K2TcI6 [P21/c] was studied in ML-HSE06, where its optical permittivity ε_opt equals 4.65.

ZnAg₃Y₂Si₄ [P-4m2, No. 115] was studied in ML-r2SCAN, where its shear modulus equals 39.9 GPa.

P6₃/mmc BN(0001) with a P6/mmm TiB₂(0001) overlayer was studied in ML-r2SCAN+rVV10 with HSE06 band edges (remark: this method failed a lab check), where its Schottky barrier height for electrons equals 2.34 eV.

Within ML-PBE0, HAg₇Tl₈F₃₂ [I422, No. 97] is found to have an enthalpy of formation of -1.67 eV atom⁻¹.

an OCo₂Si₃(2 1 0) slab [P2₁2₁2₁, No. 19] was studied in ML-r2SCAN, where its WF equals 4.89 eV.

Within ML-r2SCAN, TaTi on an amorphous HfO₂ substrate (remark: a learned potential made the glass; this method failed a lab check) is found to have an effective work function of 3.64 eV.

Within ML-r2SCAN+rVV10, monolayer GaTe contacted by Zn(0001) is found to have a work of separation without relaxation of 0.35 J/m².

Within ML-r2SCAN+U, SnMnTiO₆ [P-31c, No. 163] (evaluated at temperature T = 300 K) is found to have a lattice contribution to thermal conductivity in the isotopically pure limit of 12.6 W/mK.

Niobium substituting for hydrogen in C₁₁H₁₉NO₈ [P2₁, No. 4] was studied in ML-HSE06 (remark: further charges may be stable), where its (-1/0) defect level above the top of the valence band equals 4.50 eV.

Within ML-r2SCAN+rVV10, Si₀.₅₉B₀.₃₂Hf₀.₀₉O₁.₈₄ glass (remark: a learned potential made the glass) is found to have a Young's modulus of elasticity of 52.0 GPa.

amorphous Sn53Zn20Ga14W13 oxide was studied in ML-r2SCAN+rVV10 (remark: a learned potential made the glass), where its Young's modulus of elasticity equals 108 GPa.

Ti₃ScTmY₂La₂O₁₅ [P-1, No. 2] was studied in ML-r2SCAN+rVV10, where its effective mass of holes equals 3.07 mₑ.

Within an ML model of a dielectric-dependent hybrid with spin–orbit coupling, the PbTiO₃/Sr₀.₅Pb₀.₅Hf₀.₅Ge₀.₅O₃ heterojunction, strained to SrTiO₃ (001) (remark: this method failed a lab check) is found to have a barrier height for electrons going from PbTiO₃ to Sr₀.₅Pb₀.₅Hf₀.₅Ge₀.₅O₃ of 1.52 eV.

C₁₂H₁₁N₃OS [P-1, No. 2] was studied in ML-r2SCAN, where its mean κ_lat at 300 K with no phonon–isotope scattering (r2SCAN phonon BTE) equals 1.58 W/mK.

a Cr₃O₆N(0 1 0) slab [Cm, No. 8] (from the bulk band edges) was studied in ML-HSE06, where its VBM depth below vacuum equals 6.76 eV.

crystalline Sc3Ti on amorphous Al2O3 was studied in ML-r2SCAN (remark: a learned potential made the glass), where its ideal work of separation with unrelaxed surfaces equals 4.67 J/m².

Within ML-r2SCAN with HSE06's shift, Hf₀.₆₁Sr₀.₃₉O₁.₆₁ glass (remark: a learned potential made the glass; this method failed a lab check) is found to have an estimated Tauc optical gap of 5.45 eV.

Within ML-r2SCAN+U, the (130) surface of NiGa4O7 [Cmcm] (from the bulk band edges) is found to have a VBM depth below vacuum of 6.63 eV.

crystalline Ni3ZrN4 on amorphous ZrO2 was studied in ML-r2SCAN (remark: a learned potential made the glass; this method failed a lab check), where its effective work function equals 4.04 eV.

KIV2O8 [Cmc21] was studied in ML-r2SCAN, where its electron effective mass equals 3.4 mₑ.

C₁₄H₉N₃O₃ [P2₁, No. 4] was studied in ML-r2SCAN+rVV10, where its effective mass of holes equals 7.4 mₑ.

Within ML-r2SCAN+rVV10, CdKSbBr₆ [P312, No. 149] is found to have a shear modulus of 6.5 GPa.

Within ML-HSE06, NiPdCo₂Ge₂ [P4mm, No. 99] is found to have an estimated energy gap of 0.00 eV.

V₈Nb₃Zr [P3m1, No. 156] was studied in ML-r2SCAN, where its estimated energy gap equals 0.00 eV.

Within an ML model of a dielectric-dependent hybrid with spin–orbit coupling, the β-(AlₓGa₁₋ₓ)₂O₃ (x = 0.375)/β-(AlₓGa₁₋ₓ)₂O₃ (x = 0.625) heterojunction, strained to β-Ga₂O₃ (−201) (remark: this method failed a lab check) is found to have a barrier height for electrons going from β-Al₀.₇₅Ga₁.₂₅O₃ to β-Al₁.₂₅Ga₀.₇₅O₃ of 0.45 eV.

amorphous Ta0.9B0.1O2.4 on monolayer MoSe2 was studied in ML-r2SCAN with hybrid band edges (remark: a learned potential made the glass; this method failed a lab check), where its electron injection barrier equals 0.63 eV.

Within ML-r2SCAN, an AlZn₂LiTe₄(1 0 2) slab [I-42m, No. 121] is found to have a surface energy σ of 0.36 J/m².

magnesium selenide [P6₃mc, No. 186] was studied in ML-B3LYP, where its low-frequency dielectric constant equals 6.6.

Within ML-r2SCAN, V₄Cu₂O₁₁ [Cc, No. 9] is found to have a shear modulus of 33.7 GPa.

Si₀.₅₁La₀.₃₅Al₀.₁₄O₁.₇₅₅ glass was studied in ML-HSE06 (remark: a learned potential made the glass), where its estimated bandgap with tail states equals 5.74 eV.

C₈H₁₀F₂N₆O₃ [P-1, No. 2] was studied in ML-HSE06, where its estimated energy gap equals 4.43 eV.

Within ML-r2SCAN, silicon lanthanum aluminum oxynitride glass (La/(Si+La+Al) = 0.14, Al/(Si+La+Al) = 0.05, N/(N+O) = 0.12) (remark: a learned potential made the glass) is found to have a formation energy per atom (ΔEf) of -2.77 eV atom⁻¹.